Calculated results with some random noise added

Task: estimate the approximate r²SCAN result for Mo(i) migration in 3C-CSi (neutral charge state).
Answer: E_mig for 3D diffusion 1.93 eV

Task: estimate the approximate HSE06 result for the hafnium–lanthanum complex (Hf(Al)–La(Al)) in sapphire (Al2O3) (remark: Hf_Al–La_Al(+3) may not be converged).
Answer: binding energy E_b for p-type limit, E_F = E_v (isolated defects minus complex) -0.4 eV

Task: estimate the approximate HSE06 result for the fluorine–nitrogen complex (F(O)–N(O)) in orthorhombic HfO2 (Pca21).
Answer: binding energy E_b for neutral defects (isolated defects minus complex) 4.16 eV

Task: estimate the approximate HSE06 result for C on O's site next to Ge on Si's site in alpha-quartz SiO2 (P3221) (remark: C_O–Ge_Si(+2) has rearranged away from the named sites; C_O–Ge_Si can rearrange into a lower defect).
Answer: (+2/0) transition level below the conduction band 4.67 eV